These calculated values have been blurred a little, so none is exact

HfO2 (Pca21), Ta on Hf's site next to Y on Hf's site by approximate hybrid DFT (HSE06) (remark: some electrons of Ta_Hf–Y_Hf(-5) may be the host's own; Ta_Hf–Y_Hf(-5) may not be converged; some electrons of Ta_Hf(-4) may be the host's own) → binding energy of the complex for Ta_Hf⁴⁻ + Y_Hf⁻ → (Ta_Hf–Y_Hf)⁵⁻ (positive = bound) -0.16 eV